Values estimated by a neural network (not calculations)

Crystal & Symmetry & Case & Theory & Energy of formation [eV] \\
\hline
Ir₂Mg₂NiSi & Cmcm & neutral point defect V_Mg, Mg-rich & ML-DFT (r2SCAN) & 2.6 \\
CuMgScTe₃ & C222₁ & neutral point defect V_Te, Te-rich & ML-hybrid DFT (HSE06) & 3.3 \\
AgHg₂Se₄Tl & I4̄ & neutral point defect V_Tl, Tl-rich & ML-DFT (r2SCAN) & 2.4 \\
Cs₄Dy₃LaTe₈ & R3̄m & neutral point defect V_La, La-rich & ML-r²SCAN+rVV10 & 7.5 \\
BiSe₅Sr₂Y & P1̄ & neutral point defect V_Bi, Bi-rich & ML-r²SCAN+rVV10 & 3.4 \\
AlMn₂W & P4/mmm & neutral point defect V_W, W-rich & ML-DFT (r2SCAN) & 1.9 \\
Al₃₅N₃₃O₃ & P3m1 & neutral point defect V_N, N-rich & ML-DFT (r2SCAN) & 5.2 \\
HfO₆Ti₂V & R3 & neutral point defect Vac_Ti, Ti-rich & ML-DFT (r2SCAN) & 2.2 \\
Al₆LiSn₂Y₄ & Amm2 & neutral point defect V_Y, Y-rich & ML-DFT (r2SCAN) & 3.0 \\
Cr₃NSi & Cmcm & neutral point defect V_Cr, Cr-rich & ML-DFT (r2SCAN) & 1.2 \\
Al₄MgP₆Si & P4̄2₁m & neutral point defect V_P, P-rich & ML-r²SCAN+rVV10 & 3.9 \\
In₂O₂₁P₆Rb₃Sc & P1 & neutral point defect V_O, O-rich & ML-hybrid DFT (HSE06) & 4.1 \\
Mo₂V₇W₂ & C2/m & neutral point defect Vac_W, W-rich & ML-DFT (r2SCAN) & 3.6 \\
AcCu₇In₆O₁₄ & R3̄ & neutral point defect V_O, O-rich & ML-DFT (r2SCAN) & 3.9 \\
BIn₃O₆ & Ia3̄ & neutral point defect V_O, O-rich & ML-DFT (r2SCAN) & 4.0 \\
C₆Cs₂FeKN₆ & P2₁/c & neutral point defect V_K, K-rich & ML-DFT (r2SCAN) & 4.9 \\